According to ML-r2SCAN+rVV10, the (101) surface of tetragonal ordered MgTe0.2Se0.8 in I-4m2, no. 119 has an IP of 5.95 eV.

At the ML-r2SCAN with HSE06 band edges level, the 6H-SiC(0001)/Hf2Cu interface (remark: this method failed a lab check) shows an electron barrier height of 0.92 eV.

According to ML-r2SCAN+rVV10, rhombohedral ordered AlAs0.8P0.2 in R3m, no. 160 has a predicted band gap of 1.72 eV.

At the ML-hybrid DFT (HSE06) level, monoclinic Al6Ga9Ag5As10Se10 in P2_1/m, no. 11 shows a predicted band gap of 1.06 eV.

At the ML-r2SCAN+rVV10 level, the (101) surface of AgZn2AlTe4 in I-42m (from the bulk band edges) shows an IP of 5.33 eV.

According to ML-DFT (r2SCAN), the (021) surface of Ag5In2 in Ibam has a work function Φ of 4.29 eV.

According to ML-DFT (r2SCAN), orthorhombic Ca2Al(CN2)2N in Pmmn, no. 59 has a predicted band gap of 2.78 eV.

According to ML-DFT (r2SCAN), monoclinic Ba2SiF8 in C2/m, no. 12 has an effective mass of holes of 7.9 m0.